{"formula": "AuAl2(111)/single-layer PbI2", "xc": "ML-r2SCAN+rVV10 with HSE06 band edges", "remark": "this method failed a lab check", "n-SBH [eV]": -0.15}
{"formula": "Au(110)/single-layer SnO", "xc": "ML-r2SCAN+rVV10 with HSE06 band edges", "remark": "this method failed a lab check", "n-SBH [eV]": 1.60}
{"formula": "Ca2N/single-layer WSi2N4", "xc": "ML-r2SCAN+rVV10 with HSE06 band edges", "remark": "this method failed a lab check", "n-SBH [eV]": 0.20}
{"formula": "Pb(111)/single-layer MoSi2N4", "xc": "ML-r2SCAN+rVV10 with HSE06 band edges", "remark": "this method failed a lab check", "n-SBH [eV]": 0.11}
{"formula": "ZrTe2/single-layer PbI2", "xc": "ML-r2SCAN+rVV10 with HSE06 band edges", "remark": "this method failed a lab check", "n-SBH [eV]": 0.80}
{"formula": "monolayer MoS2 on As(0001)", "xc": "ML-r2SCAN+rVV10 with HSE06 band edges", "remark": "this method failed a lab check", "n-SBH [eV]": 0.28}
{"formula": "VS2/single-layer SnSe2", "xc": "ML-r2SCAN+rVV10 with HSE06 band edges", "remark": "this method failed a lab check", "n-SBH [eV]": 0.50}
{"formula": "TiTe2/single-layer MoSSe (Se side down)", "xc": "ML-r2SCAN+rVV10 with HSE06 band edges", "remark": "this method failed a lab check", "n-SBH [eV]": 1.32}
{"formula": "W(111)/single-layer Sb2Te3", "xc": "ML-r2SCAN+rVV10 with HSE06 band edges", "remark": "this method failed a lab check", "n-SBH [eV]": -0.12}
{"formula": "AuIn2(111)/single-layer SnO", "xc": "ML-r2SCAN+rVV10 with HSE06 band edges", "remark": "this method failed a lab check", "n-SBH [eV]": 1.69}
{"formula": "As(0001)/single-layer WS2", "xc": "ML-r2SCAN+rVV10 with HSE06 band edges", "remark": "this method failed a lab check", "n-SBH [eV]": 0.55}
{"formula": "monolayer SnSe2 on Pb(111)", "xc": "ML-r2SCAN+rVV10 with HSE06 band edges", "remark": "this method failed a lab check", "n-SBH [eV]": 0.05}
{"formula": "Os(10-10)/single-layer SnSe", "xc": "ML-r2SCAN+rVV10 with HSE06 band edges", "remark": "this method failed a lab check", "n-SBH [eV]": 0.55}
{"formula": "RhTe2/single-layer GaSe", "xc": "ML-r2SCAN+rVV10 with HSE06 band edges", "remark": "this method failed a lab check", "n-SBH [eV]": 1.46}
{"formula": "monolayer α-In2Se3 (octahedral In down) on Al(100)", "xc": "ML-r2SCAN+rVV10 with HSE06 band edges", "remark": "this method failed a lab check", "n-SBH [eV]": -0.01}
{"formula": "AuIn2(111)/single-layer HfSe2", "xc": "ML-r2SCAN+rVV10 with HSE06 band edges", "remark": "this method failed a lab check", "n-SBH [eV]": 0.21}
{"formula": "Mo(111)/single-layer arsenene", "xc": "ML-r2SCAN+rVV10 with HSE06 band edges", "remark": "this method failed a lab check", "n-SBH [eV]": 1.10}
{"formula": "Sb(01-12)/single-layer α-In2Se3 (octahedral In down)", "xc": "ML-r2SCAN+rVV10 with HSE06 band edges", "remark": "this method failed a lab check", "n-SBH [eV]": -0.41}
{"formula": "TaS2/single-layer SnS", "xc": "ML-r2SCAN+rVV10 with HSE06 band edges", "remark": "this method failed a lab check", "n-SBH [eV]": 1.91}
{"formula": "NiTe2/single-layer PdSe2", "xc": "ML-r2SCAN+rVV10 with HSE06 band edges", "remark": "this method failed a lab check", "n-SBH [eV]": 0.92}
{"formula": "AuIn2(111)/single-layer GaTe", "xc": "ML-r2SCAN+rVV10 with HSE06 band edges", "remark": "this method failed a lab check", "n-SBH [eV]": 0.59}
{"formula": "monolayer GaS on PdTe2", "xc": "ML-r2SCAN+rVV10 with HSE06 band edges", "remark": "this method failed a lab check", "n-SBH [eV]": 1.12}
{"formula": "Ir(100)/single-layer ZrNCl", "xc": "ML-r2SCAN+rVV10 with HSE06 band edges", "remark": "this method failed a lab check", "n-SBH [eV]": 0.47}
{"formula": "monolayer BiOI on Ag(100)", "xc": "ML-r2SCAN+rVV10 with HSE06 band edges", "remark": "this method failed a lab check", "n-SBH [eV]": -0.57}
{"formula": "Cd(0001)/single-layer ZrNCl", "xc": "ML-r2SCAN+rVV10 with HSE06 band edges", "remark": "this method failed a lab check", "n-SBH [eV]": 0.12}
{"formula": "Cr(100)/single-layer GaTe", "xc": "ML-r2SCAN+rVV10 with HSE06 band edges", "remark": "this method failed a lab check", "n-SBH [eV]": 1.05}
{"formula": "TiS2/single-layer ZrNCl", "xc": "ML-r2SCAN+rVV10 with HSE06 band edges", "remark": "this method failed a lab check", "n-SBH [eV]": 1.37}
{"formula": "monolayer SnS on Re(0001)", "xc": "ML-r2SCAN+rVV10 with HSE06 band edges", "remark": "this method failed a lab check", "n-SBH [eV]": 0.91}
{"formula": "Ag(110)/single-layer SnSe2", "xc": "ML-r2SCAN+rVV10 with HSE06 band edges", "remark": "this method failed a lab check", "n-SBH [eV]": 0.02}
{"formula": "ZrSiS/single-layer PtS2", "xc": "ML-r2SCAN+rVV10 with HSE06 band edges", "remark": "this method failed a lab check", "n-SBH [eV]": 0.72}
{"formula": "CuZn(110)/single-layer ZrNCl", "xc": "ML-r2SCAN+rVV10 with HSE06 band edges", "remark": "this method failed a lab check", "n-SBH [eV]": 0.26}
{"formula": "Sb(01-12)/single-layer ZrSe2", "xc": "ML-r2SCAN+rVV10 with HSE06 band edges", "remark": "this method failed a lab check", "n-SBH [eV]": 0.23}